Every entry in this file is a machine-learned estimate of what the listed functional would return, not a calculated or measured result. Some random noise has been added.

Note on a single Sb3InV defect in germanium (remark: all defects neutral): total binding energy with ML-estimated HSE06 is about 5.6 eV.
With exchange and correlation described by ML-estimated HSE06, the trap binding energy (last interstitial only, all species neutral, positive if trapped) for an extra Al atom between lattice sites trapped by the dopant-decorated vacancy Bi4V in silicon is 1.19 eV.
Turning to a single Fe interstitial trapped by a vacancy decorated with two Bi on adjacent substitutional sites in Si (remark: all defects neutral), the ML-estimated HSE06 binding energy of the added interstitial amounts to 2.3 eV.
The ML-estimated HSE06 number for the neutral binding energy (referenced to the two isolated neutral defects, positive if pairing is favoured) of Pt at a site normally held by Si next to the N_Si substitutional defect in SiGe (F-43m) is 1.0 eV.
Going by ML-estimated HSE06, the neutral-pair binding energy for the H_i defect paired with substitutional Sr on the Si site at nearest-neighbour distance in SiGe should be 2.02 eV.
The ML-estimated HSE06 value of the defect binding energy (pair and separate parts all uncharged, positive means bound) for the 1NN complex of the S-on-Si substitution with an extra Au atom between lattice sites in SiGe is 1.3 eV.
With exchange and correlation described by ML-estimated HSE06, the binding energy for Sc at an interstitial site and an extra Zr atom between lattice sites in adjacent positions in the silicon lattice (remark: all defects neutral) is 1.5 eV.
The short answer is that the ML-estimated HSE06 binding energy (cost of moving the two defects far apart, all species neutral) for a substitutional vanadium atom immediately neighbouring a single P atom replacing Ge in germanium is 1.5 eV.
The value we adopt for the ML-estimated HSE06 stepwise interstitial binding energy of an interstitial Ta atom trapped by the dopant-decorated vacancy ZnV in germanium (remark: all defects neutral) is about 2.8 eV.
In this work, the interstitial detachment energy (cost of moving the added interstitial far from the cluster, all species neutral) for Ge containing an extra Mo atom between lattice sites attached to a complex of one vacancy and two Si on adjoining lattice sites at the ML-estimated HSE06 level is 4.08 eV.
Our ML-estimated HSE06 estimate of the pairwise binding energy for the first-neighbour pair formed by an extra Pt atom between lattice sites and the Hf-on-Ge substitution in Ge (Fd-3m) (remark: all defects neutral) is 2.18 eV.
System: the nearest-neighbour configuration of the Sc_i defect and an interstitial Nb atom in SiGe, ordered as zinc blende (the real alloy is random); functional: ML-estimated HSE06; neutral-pair binding energy (positive when the pair is more stable than its separate neutral parts): about 1.4 eV.
The table lists the ML-estimated HSE06 pairing energy (isolated neutral defects minus neutral pair, positive if bound) for an interstitial Nb atom adjacent to Re occupying one Si site in silicon as 2.4 eV.
The ML-estimated HSE06 value of the pair stabilization energy (energy saved by combining two neutral defects into a neutral complex) for a single Na interstitial adjacent to Mg at a site normally held by Si in Si is 1.8 eV.
